ML-r²SCAN with HSE06 band edges gives a PtIn2 contact to CdS(000-1) (remark: this method failed a lab check) a Schottky barrier Φn of 0.4 eV.
ML-r²SCAN with HSE06 band edges predicts that an InBi contact to GaAs(100) (remark: this method failed a lab check) has a Schottky barrier Φn of 0.8 eV.
ML-r²SCAN with HSE06 band edges gives a Rh2P contact to Si(100), with Al segregated at the interface (remark: this method failed a lab check) a Schottky barrier Φn of 0.5 eV.
ML-r²SCAN with HSE06 band edges gives an OsO2 contact to AlP(001) (remark: this method failed a lab check) a Schottky barrier Φn of 1.1 eV.